These calculated values have been blurred a little, so none is exact

Within approximate HSE, the Mg_{Si}–As_{Si} center in 4H-SiC in P6_3mc is found to have a (-1/0) thermodynamic transition level above the valence band edge of 0.79 eV.

The Hf_{Si}–B_{Si} center in β-Si3N4 was studied in approximate HSE (remark: some electrons of B_Si–Hf_Si(-2) may be the host's own; some electrons of B_Si–Hf_Si(-3) may be the host's own), where its (-3/-2) thermodynamic transition level above the valence band edge equals 5.15 eV.

Within approximate HSE, the Ga_{Mg} defect in periclase (MgO) is found to have a (-1/+1) thermodynamic transition level above the valence band edge of 5.5 eV.

Within approximate HSE, the O_{i}–P_{Si} center in low quartz (SiO2) (remark: the host may rearrange around P_Si–O_i(-3); P_Si–O_i(-3) may not be converged; at or just beyond a band edge in HSE06) is found to have a (-3/-1) thermodynamic transition level above the valence band edge of 7.33 eV.

The O_{i}–Y_{Al} center in sapphire (Al2O3) was studied in approximate HSE (remark: Y_Al–O_i(-2) is lower with its parts further apart), where its (-2/0) thermodynamic transition level above the valence band edge equals 4.2 eV.

The H_{i}–La_{Hf} center in polar orthorhombic HfO2 in Pca2_1 was studied in approximate HSE, where its (-2/0) thermodynamic transition level above the valence band edge equals 4.13 eV.

Within approximate HSE, the Mg_{B}–Mg_{B} center in c-BN is found to have a (-1/0) thermodynamic transition level above the valence band edge of 0.45 eV.

Ga on Al's site next to Hf on Al's site in wurtzite AlN in P63mc was studied in approximate HSE, where its (0/+1) thermodynamic transition level above the valence band edge equals 4.64 eV.